ML-r2SCAN with hybrid band edges predicts that amorphous P0.9Al0.1O1.5 on 4H-SiC (remark: a learned potential made the glass; this method failed a lab check) has a ΔE_c (insulator minus the semiconductor) of 4.07 eV.
ML-HSE06 + SOC gives the AlAs0.1875P0.8125/In0.6875Ga0.3125As0.1875P0.8125 interface, (001) orientation, at the in-plane lattice constant of GaAs (remark: this method failed a lab check) a CBO (second layer − the first layer) of 0.11 eV.
ML-DFT (r2SCAN) predicts that Sc5Si3 on a GaAs(001) substrate has an interfacial energy of -0.50 J m⁻².
an ML model of the study of adsorption in HSE06 (starting from r2SCAN's structures) predicts that the (001) face of Mg1 Mn1 Pd1 Pt1 [I-4m2] has an OH adsorption energy (HSE06) of -0.81 eV.
ML-r2SCAN+rVV10 predicts that Hg1 Rb2 S1 Te1 [P2_1/c] (temperature: 300) has a Tr(κ_L)/3 of the isotopically pure material at 300 K (BTE, r2SCAN functional) of 0.44 W/m·K.
ML-r2SCAN and HSE06 gives Cu1 Na2 O8 Ru1 Te2 [P2_1] a static dielectric constant of 11.1.
ML-DFT (r2SCAN) predicts that Ho2 Sb1 Se1 [P6_3/mmc] has a bulk resistivity at room temperature of 33.8 μΩ·cm.
ML-HSE06 + SOC gives the InP/In0.125Ga0.875As interface, (001) orientation, at the in-plane lattice constant of GaAs (remark: this method failed a lab check) a VBO (first layer − the second layer) of -0.34 eV.
ML-r2SCAN+rVV10 with HSE06 band edges gives BaF2(110) (fluorite type) covered by CuAu(101) a φ_Bn of 4.20 eV.
ML-DFT (r2SCAN) gives the (0001) face of La1 Sc2 Y9 [P3] a workfunction of 3.35 eV.
ML-DFT (r2SCAN) predicts that a neutral missing O atom (VO) in Nb1 O3 Pd1 [C2/m] (μ_O at the O-rich limit) has a ΔE_f of 3.58 eV.
ML-DFT (r2SCAN) gives the (31-3) face of Ag5 Al2 In5 [C2/m] a workfunction of 4.22 eV.